The numbers that follow are not calculations or measurements: all are machine-learned estimates of what the specified method would give. Some random noise has been added.

The binding energy (energy released when two neutral defects form a neutral pair) for the 1NN complex of an extra S atom between lattice sites with one Ag atom in place of a host Si atom in Si, according to ML-HSE06, is 2.1 eV.
Estimated total association energy (energy released when the vacancy and all dopants come together, all species neutral) for a complex of one vacancy and one Se and two Sn on adjoining lattice sites in Si (Fd-3m) (ML-HSE06): 4.5 eV.
Turning to the In2AsV complex in Si (remark: all defects neutral), the ML-HSE06 total cluster binding energy amounts to 5.30 eV.
Estimated interstitial trapping energy for Ti at an interstitial site bound to a monovacancy with four Ga substituted in its first shell in silicon (remark: all defects neutral) (ML-HSE06): 1.8 eV.
The pair binding strength (energy by which the neutral pair lies below its separate neutral constituents) obtained with ML-HSE06 for a single Ga atom replacing Ge next to a substitutional Ga atom in Ge is 0.0 eV.
For a cluster of one S and three B substituted next to a vacancy in Si (remark: all defects neutral), ML-HSE06 gives the total binding energy as 4.82 eV.
The ML-HSE06 value of the neutral binding energy (referenced to the two isolated neutral defects, positive if pairing is favoured) for the Au_i defect in the first coordination shell of a single Hf interstitial in Si is 1.5 eV.
Density functional theory with ML-HSE06 puts the pairwise binding energy for Cr occupying one Si site and the O_Ge substitutional defect in adjacent positions in the SiGe, ordered as zinc blende (the real alloy is random) lattice (remark: all defects neutral) at about 2.4 eV.
In this work, the attachment energy (one extra neutral interstitial joining a neutral cluster, positive if bound) for the complex formed when the W_i defect joins the Ge3V cluster in silicon at the ML-HSE06 level is about 3.0 eV.
In the ML-HSE06 description of the BiB2V complex in Si (Fd-3m), the total binding energy (energy released on assembling the neutral cluster from isolated neutral defects) is 3.5 eV.
Estimated binding energy (neutral pair relative to its separate neutral parts, positive if bound) for the nearest-neighbour pair of Ti substituting for Si and substitutional Zn on the Si site in Si (ML-HSE06): 0.9 eV.
Note on W at a site normally held by Si in the first coordination shell of an extra Au atom between lattice sites in SiGe: neutral-pair binding energy (positive when the pair is more stable than its separate neutral parts) with ML-HSE06 is about 2.9 eV.
